Estimates, from a fitted model

For each compound: ML-estimated band gap [electronvolts]; ML-estimated high-frequency dielectric constant; ML-estimated thermal expansion coefficient [10⁻⁶/K]; ML-estimated Hill shear modulus [GPa]; ML-estimated Debye characteristic temperature [K]
Ca3Te4 = 1.19 8 16.2 17.4 200
Rb2SnI5.5Br0.5 = 1.29 4.4 39.6 5.2 100
BeSnN2 = 2.64 5.5 5.9 107 620
Na2S3 = 2.32 4.0 31.6 11.7 270
CsLaSiS4 = 4.03 4.6 18.6 13.6 210
K2FeP2O6.44S0.56 = 2.78 2.6 15.2 22.0 370
Al0.12Fe1.88O3 = 2.25 6.2 9.4 75 580
Tl2Ti2O7 = 2.59 6.2 9.3 72 400
ScTl0.8Ag0.2S2 = 1.59 7.8 14.8 30.3 250
Ce0.5Nd0.5VO4 = 2.18 3.9 4.7 42.4 390
Na2Ti3Te7 = 0.13 13 24.2 13.7 170
VPb0.9Ba0.1O3 = 1.69 5.3 10.6 38.7 300
TmV2AsO8 = 2.55 4.0 5.9 54 460
Rb2HfSbS3 = 1.57 5.6 21.5 14.1 180
RbAg5P2S7.8Se0.2 = 2.49 5.5 16.4 12.7 190
InAs0.59Sb0.41 = 0.13 13 4.4 25.5 220